According to ML-hybrid DFT (HSE06), Y5As2O10Br (C2/m, monoclinic) has a high-frequency relative permittivity of 3.90.